{"formula": "SrGaS3", "sg": "C2, no. 5", "case": "at 300 kelvin", "xc": "ML-r2SCAN+rVV10", "k_L (no isotope scattering) [W/(m·K)]": 1.32}
{"formula": "Fr3SAs2", "sg": "Pbca", "case": "temperature: 300", "xc": "ML-r2SCAN+rVV10", "average LTC at room temperature excluding isotope scattering, from r2SCAN Boltzmann transport calculations [W/(m·K)]": 0.268}
{"formula": "zinc indium sulfide", "sg": "Fd-3m, no. 227", "case": "temperature: 300", "xc": "ML-r²SCAN", "average LTC at room temperature excluding isotope scattering, from r2SCAN Boltzmann transport calculations [W/(m·K)]": 6.7}
{"formula": "InTiGePSe6", "sg": "R3, no. 146", "case": "at 300 kelvin", "xc": "ML-r2SCAN+rVV10", "k_L (no isotope scattering) [W/(m·K)]": 2.01}
{"formula": "Li2TlGaO4", "sg": "Imm2, no. 44", "case": "temperature: 300", "xc": "ML-r²SCAN", "average LTC at room temperature excluding isotope scattering, from r2SCAN Boltzmann transport calculations [W/(m·K)]": 9.7}
{"formula": "CaLaMgTaO6", "sg": "Pc, no. 7", "xc": "ML-r²SCAN", "average LTC at room temperature excluding isotope scattering, from r2SCAN Boltzmann transport calculations [W/(m·K)]": 3.5}
{"formula": "Si5As6", "sg": "C2/m, no. 12", "case": "temperature: 300", "xc": "ML-r²SCAN", "average LTC at room temperature excluding isotope scattering, from r2SCAN Boltzmann transport calculations [W/(m·K)]": 22.2}
{"formula": "MgBeO2", "sg": "Pmc21, no. 26", "case": "at 300 kelvin", "xc": "ML-r²SCAN", "k_L (no isotope scattering) [W/(m·K)]": 38}
{"formula": "Ac12Pa2S11N8", "sg": "C2/m, no. 12", "case": "at 300 kelvin", "xc": "ML-r²SCAN", "k_L (no isotope scattering) [W/(m·K)]": 2.97}
{"formula": "Ba2CeTa2N6", "sg": "I4/mmm, no. 139", "xc": "ML-r²SCAN", "average LTC at room temperature excluding isotope scattering, from r2SCAN Boltzmann transport calculations [W/(m·K)]": 6.7}
{"formula": "BiVO4", "sg": "I41/a", "case": "temperature: 300", "xc": "ML-r²SCAN", "average LTC at room temperature excluding isotope scattering, from r2SCAN Boltzmann transport calculations [W/(m·K)]": 1.66}
{"formula": "LaCoN2", "sg": "P3121", "case": "at 300 K", "xc": "ML-r²SCAN", "k_L (no isotope scattering) [W/(m·K)]": 7.2}
{"formula": "cobalt metaphosphate", "sg": "C2/c, no. 15", "case": "at 300 kelvin", "xc": "ML-r2SCAN+U", "k_L (no isotope scattering) [W/(m·K)]": 2.98}
{"formula": "CaTe2", "sg": "I4/mcm, no. 140", "xc": "ML-r2SCAN+rVV10", "average LTC at room temperature excluding isotope scattering, from r2SCAN Boltzmann transport calculations [W/(m·K)]": 2.20}
{"formula": "AuVO3", "sg": "Pbcm, no. 57", "xc": "ML-r²SCAN", "average LTC at room temperature excluding isotope scattering, from r2SCAN Boltzmann transport calculations [W/(m·K)]": 2.97}
{"formula": "CoGaTeO6", "sg": "P42nm, no. 102", "case": "at 300 kelvin", "xc": "ML-r2SCAN+U", "k_L (no isotope scattering) [W/(m·K)]": 31.4}
{"formula": "Sr3SeS2", "sg": "P-3m1", "case": "at 300 K", "xc": "ML-r2SCAN+rVV10", "k_L (no isotope scattering) [W/(m·K)]": 8.3}
{"formula": "K2SiPd4Se2S6", "sg": "R32, no. 155", "case": "at 300 kelvin", "xc": "ML-r²SCAN", "k_L (no isotope scattering) [W/(m·K)]": 1.08}
{"formula": "Dy3CrO6(GaO3)", "sg": "P63", "case": "at 300 K", "xc": "ML-r²SCAN", "k_L (no isotope scattering) [W/(m·K)]": 1.85}
{"formula": "Ba2ZnSeO6", "sg": "I212121, no. 24", "xc": "ML-r²SCAN", "average LTC at room temperature excluding isotope scattering, from r2SCAN Boltzmann transport calculations [W/(m·K)]": 2.50}
{"formula": "Ra6Ac2W3O18", "sg": "I-4", "case": "at 300 K", "xc": "ML-r²SCAN", "k_L (no isotope scattering) [W/(m·K)]": 1.17}
{"formula": "CaMo2O7", "sg": "C2, no. 5", "case": "at 300 kelvin", "xc": "ML-r²SCAN", "k_L (no isotope scattering) [W/(m·K)]": 1.15}
{"formula": "Ti2Si3Ge3O16", "sg": "C2/m, no. 12", "xc": "ML-r²SCAN", "average LTC at room temperature excluding isotope scattering, from r2SCAN Boltzmann transport calculations [W/(m·K)]": 17.3}
{"formula": "PdSb2S4", "sg": "P321, no. 150", "case": "at 300 kelvin", "xc": "ML-r²SCAN", "k_L (no isotope scattering) [W/(m·K)]": 1.78}
{"formula": "MgSi5Ge5B12", "sg": "Cm", "case": "at 300 K", "xc": "ML-r²SCAN", "k_L (no isotope scattering) [W/(m·K)]": 23.1}
{"formula": "Gd5Lu3O12", "sg": "I212121", "case": "at 300 K", "xc": "ML-r²SCAN", "k_L (no isotope scattering) [W/(m·K)]": 10.3}
{"formula": "erbium stannate pyrochlore", "case": "at 300 kelvin", "xc": "ML-r2SCAN+U", "k_L (no isotope scattering) [W/(m·K)]": 3.05}
{"formula": "K6Mg10Ni3F32", "sg": "Cm, no. 8", "case": "at 300 kelvin", "xc": "ML-r²SCAN", "k_L (no isotope scattering) [W/(m·K)]": 2.12}
{"formula": "BaMgTe2", "sg": "Pnma, no. 62", "case": "temperature: 300", "xc": "ML-r2SCAN+rVV10", "average LTC at room temperature excluding isotope scattering, from r2SCAN Boltzmann transport calculations [W/(m·K)]": 0.80}
{"formula": "HgAl10O16", "sg": "R3m", "case": "at 300 K", "xc": "ML-r²SCAN", "k_L (no isotope scattering) [W/(m·K)]": 7.7}
{"formula": "ZnSiAsP", "sg": "I212121", "xc": "ML-r2SCAN+rVV10", "average LTC at room temperature excluding isotope scattering, from r2SCAN Boltzmann transport calculations [W/(m·K)]": 21.6}
{"formula": "yttrium oxytungstate", "sg": "P42/mnm, no. 136", "xc": "ML-r²SCAN", "average LTC at room temperature excluding isotope scattering, from r2SCAN Boltzmann transport calculations [W/(m·K)]": 7.3}